Surrogate-model predictions

trinickel phosphide (110) on top of silver iodide (100) by surrogate r2SCAN+rVV10 (remark: this method failed a lab check: work of separation) => work per unit area to separate the interface into two free surfaces 0.89 J/m^2
hafnium monosilicide (210) on top of YGa₂(10-11) by surrogate r2SCAN+rVV10 => work per unit area to separate the interface into two free surfaces 2.13 J/m^2